Surrogate-model predictions

Compound & Symmetry & System & Functional & Complex binding energy (Sc$_{C}$ (q = 0) + K$_{i}$ (q = +1) → (Sc$_{C}$–K$_{i}$) (q = +1), isolated defects minus complex) [eV] \\
\hline
4H-SiC & P63mc & Sc on C's site next to interstitial K & ML-predicted DFT-HSE06 & 0.61 \\